ML estimates for real and hypothetical materials:

AlGaPI2Cl (P21/m, monoclinic) / ML-r2SCAN meta-GGA / estimated E_gap 2.21 eV
non-crystalline Ge0.43Sb0.35As0.22 / ML-r²SCAN+rVV10 (remark: a learned potential made the glass) / formation energy relative to the pure elements 0.13 eV atom⁻¹
HfFeSb (Pnma, orthorhombic), (201) facet / ML-r2SCAN meta-GGA / electron work function 4.00 eV
In0.1875Ga0.8125As/Al0.5Ga0.5As on GaSb(110) / ML-HSE06+SOC (remark: this method failed a lab check) / VBO (In0.1875Ga0.8125As relative to Al0.5Ga0.5As) 0.19 eV
Ag2TeF6 (P42/mnm, tetragonal), (100) facet / ML-r2SCAN meta-GGA / surface energy 0.17 J m-2
Ti3W2V4Al3C6 (Cmcm, orthorhombic) / ML-DFT (PBEsol) / heat of formation -0.60 eV atom⁻¹
non-crystalline Zr0.46Hf0.44Si0.1Ox / ML-r²SCAN+rVV10 (remark: a learned potential made the glass) / Young's modulus 135 GPa
SiSeS (P21/c, monoclinic), P(Si) defect / ML-r²SCAN+rVV10 with HSE06 band edges (remark: further charges may be stable) / ε(1−/0) − Ev 2.08 eV
HfBe/a-HfSiO4 / ML-r2SCAN meta-GGA (remark: a learned potential made the glass) / unrelaxed work of adhesion 2.96 J m-2
amorphous Y0.9Ga0.1O1.5 on InGaSb2 / ML-r²SCAN with hybrid band edges (remark: a learned potential made the glass; this method failed a lab check) / CBO (Y0.9Ga0.1O1.5 relative to InGaSb2) 2.62 eV
amorphous In43Ga27Al19Sn11 oxide / ML-r2SCAN meta-GGA (remark: a learned potential made the glass) / static relative permittivity εr 13.4
scandium antimonide (ScSb) (Fm-3m, cubic) / ML-r2SCAN meta-GGA / ρ(300 K) 17.5 μΩ-cm
CaSrFe4O8 (P-31m), (0001) surface, from the bulk band edges / ML-r²SCAN+U / E_vac − E_VBM 4.21 eV
amorphous Zr3N4 on GaN / ML-r²SCAN with hybrid band edges (remark: a learned potential made the glass; this method failed a lab check) / CBO (Zr3N4 relative to GaN) -0.01 eV
Cu3AgP8 (P21, monoclinic), Mn(Cu) defect / ML-HSE06 hybrid DFT (remark: further charges may be stable) / ε(1−/0) − Ev 1.41 eV
Sc4Hf4C7 (P2/m, monoclinic) / ML-r2SCAN meta-GGA / unscreened plasma frequency 2.68 eV
TiW3C4 (R3m, rhombohedral) / ML-r²SCAN, quasi-harmonic to first order / αV/3 at 300 K (r2SCAN) 4.3 ppm/°C
Ca2CdSbAs (P21/m, monoclinic), (10-1) facet, from the bulk band edges / ML-r²SCAN+rVV10 / E_vac − E_VBM 3.55 eV
KCu3Te2 (C2/m, monoclinic), H(i) defect / ML-r²SCAN with HSE06 band edges (remark: further charges may be stable) / ε(1−/0) − Ev 0.27 eV
VSb(PO4)2 (P21/m, monoclinic) / ML-r²SCAN+U (remark: without LO-TO splitting) / highest-frequency Γ mode without LO–TO splitting 1238 cm^-1
Pb(001)/ZnO(11−20) interface / ML-r²SCAN+rVV10 with HSE06 band edges / barrier height ΦBn -0.06 eV
CaAu2In (Pmma, orthorhombic) / ML-r2SCAN meta-GGA / estimated E_gap 0.00 eV
InSnSiSb (P3), (0001) surface / ML-r²SCAN+rVV10 / surface energy 0.63 J m-2
scandium(III) selenide (Sc2Se3) (C2/m, monoclinic), Tm(Sc) defect / ML-HSE06 hybrid DFT (remark: further charges may be stable; 4f levels left out) / ε(0/1+) − Ev 0.01 eV